Output of a DFT surrogate (not simulated directly):

Within an ML model of a dielectric-dependent hybrid with spin–orbit coupling, the β-Al0.75In0.25GaO3–β-AlGaO3 heterointerface, (−201) orientation, at the in-plane lattice constant of β-Al1.25In0.5Ga0.25O3 (remark: this method failed a lab check) is found to have a hole barrier from the first layer into the second of 0.21 eV. the Ba0.5Pb0.5ZrO3–lanthanum yttrium oxide heterointerface, (001) orientation, at the in-plane lattice constant of BaTiO3 was studied in an ML model of a dielectric-dependent hybrid with spin–orbit coupling (remark: this method failed a lab check), where its hole barrier from the first layer into the second equals 0.57 eV.